CrY₆Ge₂O₄ (Pmc2₁, No. 26) by ML-DFT (r2SCAN) => reflectance at 450 nm 35.4 %
PtMo₃Ni₉In₃ (Pmmm, No. 47) by ML-DFT (r2SCAN) => reflectance at 450 nm 60.7 %
La4Zr2Sc9Si12 (P1) by ML-DFT (r2SCAN) => reflectance at 450 nm 45.8 %
SrMg11ZnSn3Au4 (Cm) by ML-DFT (r2SCAN) => reflectance at 450 nm 62.7 %
Bi₂Y₄AsP (P2/m, No. 10) by ML-r²SCAN+rVV10 => reflectance at 450 nm 37.1 %
Mo₃Al₃Y₂ (P6/mmm, No. 191) by ML-DFT (r2SCAN) => reflectance at 450 nm 54.8 %
AlCo₄Sr₂P₃ (P4̄m2, No. 115) by ML-DFT (r2SCAN) => reflectance at 450 nm 40.6 %
In₂MgSrBa₂ (Pmc2₁, No. 26) by ML-DFT (r2SCAN) => reflectance at 450 nm 48.3 %
In₃Sc₅ (P6₃/mcm, No. 193) by ML-DFT (r2SCAN) => reflectance at 450 nm 42.3 %
Sc4SnC2In (P-6m2) by ML-DFT (r2SCAN) => reflectance at 450 nm 40.3 %
Ta2Nb6Cu4Ni9Pd3 (P2/m) by ML-DFT (r2SCAN) => reflectance at 450 nm 57.2 %
Bi₄Pd₂La₃ (C2/m, No. 12) by ML-r²SCAN+rVV10 => reflectance at 450 nm 46.9 %
Hg₂PdSr₂P₃ (P6₃/mmc, No. 194) by ML-DFT (r2SCAN) => reflectance at 450 nm 37.4 %
InPt₃Pd (Pnma, No. 62) by ML-DFT (r2SCAN) => reflectance at 450 nm 59.8 %
Ag₂In₁₃Mg₈La₄ (R3m, No. 160) by ML-DFT (r2SCAN) => reflectance at 450 nm 63.9 %
Ni₃BN₂ (Immm, No. 71) by ML-DFT (r2SCAN) => reflectance at 450 nm 43.9 %
Ti₄Zn₃Si₃Pd₃W₄C₆ (Aea2, No. 41) by ML-DFT (r2SCAN) => reflectance at 450 nm 47.6 %
SnPdAlSc (F4̄3m, No. 216) by ML-DFT (r2SCAN) => reflectance at 450 nm 49.5 %
GaAu₂Sr₃ (P4/mmm, No. 123) by ML-DFT (r2SCAN) => reflectance at 450 nm 40.4 %
Ba2CaTaO6 (Fm-3m) by ML-DFT (r2SCAN) => reflectance at 450 nm 8.1 %
RhPt₇Pd₁₀Hf₂ (P4̄m2, No. 115) by ML-DFT (r2SCAN) => reflectance at 450 nm 59.6 %
Mo4Si2P7 (P31m) by ML-DFT (r2SCAN) => reflectance at 450 nm 46.1 %
Pd₅Bi₂NiSc (P3, No. 143) by ML-r²SCAN+rVV10 => reflectance at 450 nm 53.8 %
Ti5Co4Pd5Au2 (P-4m2) by ML-DFT (r2SCAN) => reflectance at 450 nm 56.5 %
CuPd2S4 (P4/mmm) by ML-r²SCAN+rVV10 => reflectance at 450 nm 50.4 %
Cu₂Ga₁₀Nb₃Sc₅ (Pmma, No. 51) by ML-DFT (r2SCAN) => reflectance at 450 nm 50.2 %
PtBiO₄ (R3̄m, No. 166) by ML-DFT (r2SCAN) => reflectance at 450 nm 24.2 %
Rh₅Sc₂HB₂ (P3, No. 143) by ML-DFT (r2SCAN) => reflectance at 450 nm 47.7 %
SrSc₃Ge₄Pd₂ (C2/m, No. 12) by ML-DFT (r2SCAN) => reflectance at 450 nm 46.3 %
Zn₁₄AuAg (P4/mbm, No. 127) by ML-DFT (r2SCAN) => reflectance at 450 nm 81.7 %
SnFe₄LaS₈ (R3m, No. 160) by ML-r²SCAN+rVV10 => reflectance at 450 nm 31.8 %
In₇Tl₃NaGe₇ (R3̄m, No. 166) by ML-DFT (r2SCAN) => reflectance at 450 nm 60.3 %